Bismuth on the sulfur site in Ag₂GeS₃ (No. 36) (at the defect's most favorable μ limit) was studied in ML-r2SCAN with HSE06 band edges (remark: further charges may be stable), where its ΔHf (EF = E_VBM + Eg/2) equals 1.56 eV.
Within ML-r2SCAN with HSE06 band edges, lanthanum on the barium site in BaBi₂B₄O₁₀ (No. 14) (at the defect's most favorable μ limit) (remark: further charges may be stable) is found to have a ΔHf (EF = E_VBM + Eg/2) of 0.19 eV.
In on Mg's site in Mg2NF (I41/amd) (in the growth that favours it most) was studied in ML-r2SCAN with HSE06 band edges (remark: further charges may be stable), where its ΔHf (EF = E_VBM + Eg/2) equals 1.20 eV.
Within an ML model of the study of a defect (r2SCAN, against HSE06's band edges), the hydrogen interstitial in P₄ON₆ (No. 58) (remark: further charges may be stable) is found to have an E_form (mid-gap Fermi level, growth conditions favoring the defect) of 1.71 eV.
Within an ML model of the study of a defect (r2SCAN, against HSE06's band edges), interstitial H in GaAl3As4 (Cm) (remark: further charges may be stable) is found to have an E_form (mid-gap Fermi level, growth conditions favoring the defect) of 1.96 eV.
Lithium on the mercury site in Cs₂HgPtBr₆ (No. 139) (at the defect's most favorable μ limit) was studied in ML-r2SCAN+rVV10 with HSE06 band edges (remark: further charges may be stable), where its ΔHf (EF = E_VBM + Eg/2) equals 0.48 eV.
Fluorine on the oxygen site in BaLu₂O₄ (No. 227) (at the defect's most favorable μ limit) was studied in ML-r2SCAN with HSE06 band edges (remark: further charges may be stable), where its ΔHf (EF = E_VBM + Eg/2) equals -0.84 eV.
Within ML-r2SCAN with HSE06 band edges, the oxygen vacancy in ZnWO₄ (No. 12) (at the defect's most favorable μ limit) (remark: further charges may be stable) is found to have a ΔHf (EF = E_VBM + Eg/2) of 0.75 eV.
Within an ML model of the study of a defect (r2SCAN, against HSE06's band edges, with one trapped carrier's self-interaction removed), yttrium on the strontium site in RaSr₃O₄ (No. 9) (remark: further charges may be stable) is found to have an E_form (mid-gap Fermi level, growth conditions favoring the defect) of -1.09 eV.
Within ML-r2SCAN with HSE06 band edges, yttrium on the terbium site in TbErAg₂Se₄ (No. 35) (at the defect's most favorable μ limit) (remark: further charges may be stable) is found to have a ΔHf (EF = E_VBM + Eg/2) of 0.02 eV.
Within an ML model of the study of a defect (r2SCAN, against HSE06's band edges), thallium on the phosphorus site in K₂ZnP₂O₇ (No. 136) (remark: further charges may be stable) is found to have an E_form (mid-gap Fermi level, growth conditions favoring the defect) of 3.16 eV.
Within ML-r2SCAN+rVV10 with HSE06 band edges, phosphorus on the sulfur site in RbDyS₂ (No. 166) (at the defect's most favorable μ limit) (remark: further charges may be stable) is found to have a ΔHf (EF = E_VBM + Eg/2) of 1.38 eV.
Within ML-r2SCAN with HSE06 band edges, silicon on the phosphorus site in γ-MnP₄ (at the defect's most favorable μ limit) (remark: further charges may be stable) is found to have a ΔHf (EF = E_VBM + Eg/2) of 0.45 eV.
Within ML-r2SCAN+rVV10 with HSE06 band edges, the hydrogen interstitial in MoTe₂ (No. 187) (at the defect's most favorable μ limit) (remark: further charges may be stable) is found to have a ΔHf (EF = E_VBM + Eg/2) of 1.16 eV.
Silicon on the germanium site in TiGeO₄ (No. 31) (at the defect's most favorable μ limit) was studied in ML-r2SCAN with HSE06 band edges (remark: further charges may be stable), where its ΔHf (EF = E_VBM + Eg/2) equals 0.62 eV.
Within ML-r2SCAN with HSE06 band edges, interstitial Ni in NiHf7O16 (C2/c) (in the growth that favours it most) (remark: further charges may be stable) is found to have a ΔHf (EF = E_VBM + Eg/2) of 0.98 eV.
Chromium on the silicon site in SiP₂O₇ (No. 176) (at the defect's most favorable μ limit) was studied in ML-r2SCAN with HSE06 band edges (remark: further charges may be stable), where its ΔHf (EF = E_VBM + Eg/2) equals -0.03 eV.
Zinc on the silicon site in Ag₂CdSiSe₃S (No. 8) was studied in an ML model of the study of a defect (r2SCAN+rVV10, against HSE06's band edges) (remark: further charges may be stable), where its E_form (mid-gap Fermi level, growth conditions favoring the defect) equals 1.13 eV.
Within ML-r2SCAN+rVV10 with HSE06 band edges, nitrogen on the lanthanum site in LaIrS (No. 198) (at the defect's most favorable μ limit) (remark: further charges may be stable) is found to have a ΔHf (EF = E_VBM + Eg/2) of 4.42 eV.
Within ML-r2SCAN+rVV10 with HSE06 band edges, the tellurium vacancy in Cu₂ZnGeTe₂S₂ (No. 5) (at the defect's most favorable μ limit) (remark: further charges may be stable) is found to have a ΔHf (EF = E_VBM + Eg/2) of 1.62 eV.
Platinum on the silicon site in SiAs₄Se₈ (No. 216) (at the defect's most favorable μ limit) was studied in ML-r2SCAN+rVV10 with HSE06 band edges (remark: further charges may be stable), where its ΔHf (EF = E_VBM + Eg/2) equals 0.83 eV.
Magnesium on the lithium site in LiMgP (No. 129) (at the defect's most favorable μ limit) was studied in ML-r2SCAN with HSE06 band edges (remark: further charges may be stable), where its ΔHf (EF = E_VBM + Eg/2) equals 0.00 eV.
Within an ML model of the study of a defect (r2SCAN, against HSE06's band edges), iridium on the scandium site in Sc₃RhO₆ (No. 148) (remark: further charges may be stable) is found to have an E_form (mid-gap Fermi level, growth conditions favoring the defect) of 1.94 eV.
The uranium vacancy in Ba₄Cr₂US₉ (No. 150) (at the defect's most favorable μ limit) was studied in ML-r2SCAN+rVV10 with HSE06 band edges (remark: further charges may be stable), where its ΔHf (EF = E_VBM + Eg/2) equals 1.88 eV.
Within ML-r2SCAN+rVV10 with HSE06 band edges, phosphorus on the sulfur site in As₂S₃ (No. 2) (at the defect's most favorable μ limit) (remark: further charges may be stable) is found to have a ΔHf (EF = E_VBM + Eg/2) of 1.79 eV.
Nickel on the tantalum site in trirutile-type MgTa₂O₆ (at the defect's most favorable μ limit) was studied in ML-r2SCAN with HSE06 band edges (remark: further charges may be stable), where its ΔHf (EF = E_VBM + Eg/2) equals 0.87 eV.
A native oxygen interstitial in Mg₃HgO₄ (No. 30) (at the defect's most favorable μ limit) was studied in ML-r2SCAN with HSE06 band edges (remark: further charges may be stable), where its ΔHf (EF = E_VBM + Eg/2) equals 2.42 eV.
Within ML-r2SCAN with HSE06 band edges, silicon on the aluminum site in Ga₃AlO₆ (No. 2) (at the defect's most favorable μ limit) (remark: further charges may be stable) is found to have a ΔHf (EF = E_VBM + Eg/2) of -0.16 eV.
Gadolinium on the zinc site in MgZn₃O₄ (No. 31) (at the defect's most favorable μ limit) was studied in ML-r2SCAN with HSE06 band edges (remark: further charges may be stable), where its ΔHf (EF = E_VBM + Eg/2) equals -0.25 eV.
Aluminum on the zinc site in Zn₃Se₂S (No. 9) was studied in an ML model of the study of a defect (r2SCAN+rVV10, against HSE06's band edges, with one trapped carrier's self-interaction removed) (remark: further charges may be stable), where its E_form (mid-gap Fermi level, growth conditions favoring the defect) equals -0.17 eV.
Within ML-r2SCAN with HSE06 band edges, gold on the oxygen site in Rb₂WO₄ (No. 12) (at the defect's most favorable μ limit) (remark: further charges may be stable) is found to have a ΔHf (EF = E_VBM + Eg/2) of 2.59 eV.
Within an ML model of the study of a defect (r2SCAN+rVV10, against HSE06's band edges), silver on the zinc site in Zn₂TeSe (No. 115) (remark: further charges may be stable) is found to have an E_form (mid-gap Fermi level, growth conditions favoring the defect) of 0.24 eV.